compound, method, remark, result
(SrO)0.71(SiO2)0.26(TiO2)0.03 glass, ML-DFT-r2SCAN, a learned potential made the glass, predicted bandgap with tail states 3.6 eV
Si20Sb18Se5S57 glass (at.%), ML-DFT-HSE06, a learned potential made the glass, predicted E_g excluding tail states 2.9 eV
amorphous Sb25Si18Se37Te20, ML-DFT-HSE06, a learned potential made the glass, predicted E_g excluding tail states 1.9 eV
amorphous Si73La20Al7 oxynitride with 20% N, ML-DFT-HSE06, a learned potential made the glass, predicted bandgap with tail states 4.7 eV
Ga23Ge6Sb11Se60 glass (at.%), ML-DFT-HSE06, a learned potential made the glass, predicted E_g excluding tail states 2.2 eV
Si8As12Te76Se4 glass (at.%), ML-r²SCAN+D3, a learned potential made the glass, predicted E_g excluding tail states 1.0 eV
Ga11Ge34Te25Se30 glass (at.%), ML-DFT-HSE06, a learned potential made the glass, predicted E_g excluding tail states 1.6 eV
Ge7Sb22Se30S41 glass (at.%), ML-DFT-HSE06, a learned potential made the glass, predicted E_g excluding tail states 2.0 eV
Te0.86Mg0.09Sc0.05O1.49N0.26 glass, ML-DFT-r2SCAN, a learned potential made the glass, predicted bandgap with tail states 2.1 eV
amorphous Ga84Al16 oxynitride with 23% N, ML-DFT-r2SCAN, a learned potential made the glass, predicted bandgap with tail states 2.6 eV
Si8As55Se37 glass (at.%), ML-DFT-HSE06, a learned potential made the glass, predicted E_g excluding tail states 2.0 eV
amorphous Al48Ti27Ta25 oxynitride with 23% N, ML-DFT-r2SCAN, a learned potential made the glass, predicted bandgap with tail states 2.5 eV